VB2(10-11) [P6/mmm] on Au(111) [Fm-3m], lattice match 2 was studied in ML-r2SCAN+rVV10, where its CPD equals -0.46 eV.
Within ML-r2SCAN+rVV10, Nb2O5(100) [C2/c] on SiO2(101) [I-42d] is found to have a shortest distance across the interface of 1.65 angstrom.
Within ML-r2SCAN, ordered AuSn0.25Ge0.75 (space group No. 221) is found to have an elastic stiffness constant C11 of 156 GPa.
BaCa3InNi9Rh3Se14 (space group No. 160) was studied in ML-r2SCAN, where its F_vib(1000 K) equals -411 meV atom⁻¹.